formula & space group & theory & result \\
\hline
Hf-Pt compound Hf$_2$Pt & #62 & ML-r2SCAN, from the Fermi surface & ⟨ω$_p$⟩ 2.57 eV \\
La$_5$Sc$_9$Al$_{12}$ZnIr$_2$ & #12 & ML-DFT-r2SCAN & plasma frequency 1.84 eV \\
Y-Pd-In compound Y$_2$PdIn$_3$ & #25 & ML-DFT-r2SCAN & plasma frequency 4.18 eV \\
Na-Sr-Ni-Bi compound Na$_3$SrNiBi$_5$ & #11 & ML-r2SCAN+rVV10 & plasma frequency 4.43 eV \\
Zr-Hg compound Zr$_5$Hg$_3$ & #140 & ML-DFT-r2SCAN & plasma frequency 2.18 eV \\
La2TaTi2NbO2 & P4mm & ML-r2SCAN+rVV10 & plasma frequency 3.48 eV \\
Y6Be2Ir3Pt3 & P1 & ML-DFT-r2SCAN & plasma frequency 2.47 eV \\
Mn4Ni15Ga & P212121 & ML-DFT-r2SCAN & plasma frequency 4.39 eV \\